Fr₄TlBr₅ in I4 by an ML model of an optimally tuned hybrid with spin-orbit coupling → predicted band gap Eg 5.75 eV
CdBeTe2 in P-4m2 by ML-HSE06 with spin-orbit coupling → predicted band gap Eg 2.06 eV
Ca₁₃Bi₃P₉O₄₁ in P-3 by ML-hybrid DFT (HSE06) → predicted band gap Eg 5.00 eV
ZnBe₃Se₄ in I-42m by ML-G0W0 with spin-orbit coupling → predicted band gap Eg 4.19 eV
Rb₅P₃O₁₀ in C2/c by ML-DD-r2SCANH → predicted band gap Eg 8.85 eV
Ba₄N₂ICl in R-3m by ML-hybrid DFT (HSE06) → predicted band gap Eg 1.89 eV
NaMn₆Ti₈O₂₄ in Pmmm by ML-hybrid DFT (HSE06) → predicted band gap Eg 1.27 eV
GeNb₂Se₄ in P2₁/c by ML-hybrid DFT (HSE06) → predicted band gap Eg 0.13 eV